Machine-learning estimates, not calculations

[estimated r2SCAN+rVV10] ScAlN2(110) [Pmc2_1] [wurtzite (10-10)] covered by LiPd(10-10) [P-6m2] (remark: this method failed a lab check: work of separation): work of separation = 2.29 J/m²
[estimated r2SCAN+rVV10] Na2Se(111) [Fm-3m] covered by ZnSe(111)A [F-43m]: work of separation = 0.52 J/m²
[estimated r2SCAN+rVV10] P42/mnm MnO2(101) on P-3c1 Mg4Nb2O9(0001): work of separation = 1.2 J/m²
[estimated r2SCAN+rVV10] Imm2 Cu2SnTe3(101) on R-3 ScCl3(0001) (remark: this method failed a lab check: work of separation): work of separation = 0.18 J/m²
[estimated r2SCAN+rVV10] P63/mmc Ru(0001) on P63/mmc YSF(0001) (remark: this method failed a lab check: work of separation): work of separation = 0.72 J/m²
[estimated r2SCAN+rVV10] Bi2O2Se(101) [I4/mmm] covered by AuZn(110) [Pm-3m] (remark: this method failed a lab check: work of separation): work of separation = 0.82 J/m²
[estimated r2SCAN+rVV10] Ti-terminated CaTiO3(010) (orthorhombic perovskite structure)/Ce(001) interface (remark: this method failed a lab check: a work of adhesion's change between two substrates): work of separation = 2.29 J/m²
[estimated r2SCAN+rVV10] Pm-3m HfIr3(100) on P63/mmc Al5C3N(0001) (remark: this method failed a lab check: work of separation): work of separation = 3.32 J/m²
[estimated r2SCAN+rVV10] F-43m CdSe(100) on F-43m SiC(100): work of separation = 2.93 J/m²
[estimated r2SCAN+rVV10] P4/nmm NdOBr(001) on Pnma PrScO3(001): work of separation = 0.51 J/m²
[estimated r2SCAN+rVV10] HgI2(001) [P4_2/nmc] covered by Cu(111) [Fm-3m] (remark: this method failed a lab check: work of separation): work of separation = 1.05 J/m²
[estimated r2SCAN+rVV10] Y2C(10-14) [R-3m] covered by Nb3Se4(10-10) [P6_3/m]: work of separation = 1.43 J/m²
[estimated r2SCAN+rVV10] R32 Ni3S2(21-31) on Pnnm PtGe2(010): work of separation = 1.2 J/m²
[estimated r2SCAN+rVV10] BaAgP(0001) [P6_3/mmc] covered by Sb2Te3(0001) [R-3m]: work of separation = 0.75 J/m²
[estimated r2SCAN+rVV10] PdGe(101) [Pnma] covered by HfN(100) [Fm-3m]: work of separation = 2.35 J/m²
[estimated r2SCAN+rVV10] Ti2AlC(0001) [P6_3/mmc] covered by PrH2(111) [Fm-3m]: work of separation = 2.32 J/m²